Values estimated by a neural network (not first-principles results).

[ML-r2SCAN with HSE06 band edges] interface between Nb2AlC and β-Ga2O3(001) (remark: this method failed a lab check): n-type barrier height = -0.02 eV
[ML-r2SCAN with HSE06 band edges] EuSi2 on AlGaN2(000-1) (remark: this method failed a lab check): n-type barrier height = 1.77 eV
[ML-r2SCAN with HSE06 band edges] interface between La4Rh3 and CdS(10-10) (remark: this method failed a lab check): n-type barrier height = -0.23 eV
[ML-r2SCAN with HSE06 band edges] interface between ZrMo2 and CdSe(000-1) (remark: this method failed a lab check): n-type barrier height = 0.09 eV
[ML-r2SCAN with HSE06 band edges] TiSe on InGaP2(001) (remark: this method failed a lab check): n-type barrier height = 0.92 eV
[ML-r2SCAN with HSE06 band edges] interface between IrSn and AlN(10-10) (remark: this method failed a lab check): n-type barrier height = 3.12 eV
[ML-r2SCAN with HSE06 band edges] interface between V2C and AlGaAs2(110) (remark: this method failed a lab check): n-type barrier height = 0.70 eV
[ML-r2SCAN with HSE06 band edges] interface between ZrAl3 and CdS(000-1) (remark: this method failed a lab check): n-type barrier height = 0.22 eV
[ML-r2SCAN with HSE06 band edges] interface between CoSn2 and GaN(10-10) (remark: this method failed a lab check): n-type barrier height = 1.15 eV
[ML-r2SCAN with HSE06 band edges] interface between VB and Si(111) (remark: this method failed a lab check): n-type barrier height = 0.55 eV
[ML-r2SCAN with HSE06 band edges] interface between VP4 and ZnO(0001) (remark: this method failed a lab check): n-type barrier height = -0.24 eV
[ML-r2SCAN with HSE06 band edges] Yb on Ge(111) (remark: this method failed a lab check): n-type barrier height = 0.41 eV
[ML-r2SCAN with HSE06 band edges] interface between ZrAl3 and AlN(10-10) (remark: this method failed a lab check): n-type barrier height = 2.43 eV
[ML-r2SCAN with HSE06 band edges] Zr2Si on AlN(0001) (remark: this method failed a lab check): n-type barrier height = 2.48 eV
[ML-r2SCAN with HSE06 band edges] interface between ZrOs2 and 4H-SiC(000-1) (remark: this method failed a lab check): n-type barrier height = 1.40 eV
[ML-r2SCAN with HSE06 band edges] V2Ga5 on Si(111) (remark: this method failed a lab check): n-type barrier height = 0.57 eV
[ML-r2SCAN with HSE06 band edges] interface between ScAg and F-terminated diamond(001) (remark: this method failed a lab check): n-type barrier height = 0.43 eV
[ML-r2SCAN with HSE06 band edges] interface between Zr5Si3 and Ge(001) (remark: this method failed a lab check): n-type barrier height = 0.50 eV
[ML-r2SCAN with HSE06 band edges] interface between YCu5 and ZnO(000-1) (remark: this method failed a lab check): n-type barrier height = 0.13 eV
[ML-r2SCAN with HSE06 band edges] NiBi2 on ZnS(001) (remark: this method failed a lab check): n-type barrier height = 1.54 eV
[ML-r2SCAN with HSE06 band edges] Ta3B4 on N-terminated diamond(110) (remark: this method failed a lab check): n-type barrier height = 2.58 eV
[ML-r2SCAN with HSE06 band edges] interface between Fe2B and 4H-SiC(0001) (remark: this method failed a lab check): n-type barrier height = 1.15 eV
[ML-r2SCAN with HSE06 band edges] interface between Fe3Ge and Si(110), with segregated F (remark: this method failed a lab check): n-type barrier height = 0.44 eV
[ML-r2SCAN with HSE06 band edges] interface between TaPd3 and GaAs(110) (remark: this method failed a lab check): n-type barrier height = 0.60 eV